Machine-learning estimates, not calculations

{"formula": "SrTl(110) grown on MoP(101̄0)", "xc": "estimated r2SCAN+rVV10", "work of separation [J/m²]": 2.15}
{"formula": "Pm-3n Mo3Ga(100) on P-6m2 ZrTe(10-10)", "xc": "estimated r2SCAN+rVV10", "work of separation [J/m²]": 1.65}
{"formula": "Mo(110) grown on TbAs(100)", "xc": "estimated r2SCAN+rVV10", "work of separation [J/m²]": 2.56}
{"formula": "Pd(111) on CaZrO3(001) (orthorhombic perovskite structure)", "xc": "estimated r2SCAN+rVV10", "remark": "this method failed a lab check: a work of adhesion's change between two substrates", "work of separation [J/m²]": 1.36}
{"formula": "Cmmm Nb5B6(010) on P4/mmm TiAl(001)", "xc": "estimated r2SCAN+rVV10", "work of separation [J/m²]": 4.48}
{"formula": "InGaN₂(010) [wurtzite (10-10)] grown on Sr₂Sn(001)", "xc": "estimated r2SCAN+rVV10", "work of separation [J/m²]": 1.8}
{"formula": "ZrGe₂(021) grown on Au(110)", "xc": "estimated r2SCAN+rVV10", "work of separation [J/m²]": 2.23}
{"formula": "TbN(100) grown on BaO₂(001)", "xc": "estimated r2SCAN+rVV10", "work of separation [J/m²]": 1.22}
{"formula": "LaPt₂(111) grown on ScAl₃(111)", "xc": "estimated r2SCAN+rVV10", "work of separation [J/m²]": 2.97}
{"formula": "Pbcn BiVO4(010) on Fm-3m NaF(100)", "xc": "estimated r2SCAN+rVV10", "work of separation [J/m²]": 0.34}
{"formula": "IrO₂(100) grown on Re(101̄0)", "xc": "estimated r2SCAN+rVV10", "work of separation [J/m²]": 4.52}
{"formula": "Al(110) grown on La₂SiO₅(100)", "xc": "estimated r2SCAN+rVV10", "remark": "this method failed a lab check: work of separation", "work of separation [J/m²]": 0.96}
{"formula": "SiGe(110) grown on CuInS₂(103)", "xc": "estimated r2SCAN+rVV10", "work of separation [J/m²]": 1.72}
{"formula": "Nb₂GaC(0001) grown on ScPt₃(111)", "xc": "estimated r2SCAN+rVV10", "work of separation [J/m²]": 4.75}
{"formula": "KErS₂(101̄4) grown on TlSbTe₂(011̄2)", "xc": "estimated r2SCAN+rVV10", "work of separation [J/m²]": 0.43}
{"formula": "ScB₂(101̄1) grown on TaMoN(001)", "xc": "estimated r2SCAN+rVV10", "work of separation [J/m²]": 2.19}
{"formula": "ZrSiS(001) grown on TaC(100)", "xc": "estimated r2SCAN+rVV10", "work of separation [J/m²]": 0.83}
{"formula": "Zr₅Te₄(100) grown on RhSi(110)", "xc": "estimated r2SCAN+rVV10", "work of separation [J/m²]": 1.13}
{"formula": "Pnma TiSi(210) on Cmc21 Si2N2O(110)", "xc": "estimated r2SCAN+rVV10", "remark": "this method failed a lab check: work of separation", "work of separation [J/m²]": 2.01}
{"formula": "Fd-3m ZrMo2(100) on Im-3m Cs(100)", "xc": "estimated r2SCAN+rVV10", "work of separation [J/m²]": 0.9}
{"formula": "NiAl(111) grown on ScTe(101̄3)", "xc": "estimated r2SCAN+rVV10", "work of separation [J/m²]": 2.69}
{"formula": "CoSn(202̄1) grown on Ta₃AlC₂(0001)", "xc": "estimated r2SCAN+rVV10", "work of separation [J/m²]": 3.97}
{"formula": "P63mc CdSe(11-20) on Pnma Cd2GeAs4(001)", "xc": "estimated r2SCAN+rVV10", "work of separation [J/m²]": 0.43}
{"formula": "PtTe(0001) grown on Ag₃AsS₄(010)", "xc": "estimated r2SCAN+rVV10", "remark": "this method failed a lab check: work of separation", "work of separation [J/m²]": 0.44}